Every entry in this file is a machine-learned estimate of what the listed functional would return, not a calculated or measured result. Some random noise has been added.

In the ML-r²SCAN description of Sn at a site normally held by Si at the boundary between SiGe(100) and a film of Mo (remark: an idealized interface), the segregation energy (best interface site versus semiconductor bulk, negative values favour pile-up) is -0.7 eV.
For reference, the ML-r²SCAN energy of segregation (dopant at the optimal interface site minus dopant in the semiconductor) for Mg on the Si sublattice placed at the a-Hf₀.₉Si₀.₁O₁.₄₅N₀.₃₆-on-SiGe(100) interface (remark: an idealized interface; a learned potential made the glass) is about -0.20 eV.
In ML-r²SCAN, the segregation energy per dopant atom associated with the O_i defect placed at the ErSi (CrB type)-on-Ge(100) interface (remark: an idealized interface) is -2.4 eV.
For Cl at an interstitial site at the WGe₂ (MoSi2 type)/Si(111) interface (remark: an idealized interface), the segregation energy (minimum dopant energy over interface sites minus its energy within the semiconductor) expected from ML-r²SCAN is -3.30 eV.
For reference, the ML-r²SCAN segregation energy (best interface site versus semiconductor bulk, negative values favour pile-up) for the Pd_i defect in the interfacial region of Ni₃Ge/Si(110) (remark: an idealized interface) is -2.0 eV.
For the segregation energy for interstitial Al at the interface of TiGe₂ (C54) on Ge(111) (remark: an idealized interface), the ML-r²SCAN value is -2.4 eV.
In this work, the dopant segregation energy (positive if the dopant prefers the semiconductor interior to every interface site) for Se on a host lattice site at the ScSi (CrB type)/Ge(110) interface (remark: an idealized interface) at the ML-r²SCAN level is -2.5 eV.
The short answer is that the ML-r²SCAN interfacial segregation energy (energy at the preferred interface site, taking the semiconductor interior as zero) for substitutional Mg at an interface site in the Lu₃Si₅/Ge(100) stack (remark: an idealized interface) is -2.0 eV.
The entry for one Se atom in place of a host Ge atom at the interface between Pt₃Si (cementite type) and Ge(111) (remark: an idealized interface) records the ML-r²SCAN best-site segregation energy as about -1.9 eV.
This section concerns a substitutional Be atom at the plane of contact between HfH₂ (relaxed from COD 2310961) and Si(100) (remark: an idealized interface), whose segregation energy (negative when the best interface site is more stable than a site inside the semiconductor) in ML-r²SCAN is -2.1 eV.
The predicted energy of segregation (dopant at the optimal interface site minus dopant in the semiconductor) for a substitutional B atom at the junction of ScPd and Ge(100) (remark: an idealized interface), using ML-r²SCAN, is -0.2 eV.
